crystal & symmetry & functional & remark & estimated energy gap [eV] \\
\hline
TlAgNiBr$_{4}$ & No. 82 & ML-HSE06 & - & 3.03 \\
Ba11As4Se5 & P1 & ML-DD-r2SCANH with spin-orbit coupling & - & 1.84 \\
Ca$_{2}$RhAgN & No. 123 & ML-HSE06 & - & 0.00 \\
Os$_{4}$ZnGa$_{6}$Si & No. 3 & ML-DD-r2SCANH with spin-orbit coupling & - & 0.76 \\
Bi$_{2}$Pb$_{2}$O$_{5}$ & No. 84 & ML-HSE06 & - & 2.53 \\
Na$_{3}$AgPdPtSe$_{4}$ & No. 31 & ML-HSE06 & - & 1.01 \\
C$_{15}$H$_{14}$P$_{2}$OS$_{2}$ & No. 2 & ML-HSE06 & - & 3.70 \\
Nd$_{2}$FeSnH$_{3}$O$_{8}$ & No. 14 & ML-HSE06 & 4f levels left out & 3.84 \\
C10H12Cl2CuO6 & C2/c & ML-HSE06 & - & 3.41 \\
Na3Ni2In3Cr14 & R-3m & ML-HSE06 & - & 0.00 \\
Li$_{3}$NdOSe$_{2}$ & No. 129 & ML-HSE06 & 4f levels left out & 3.35 \\
ZnMn2TeO6 & R3 & ML-HSE06 & - & 2.40 \\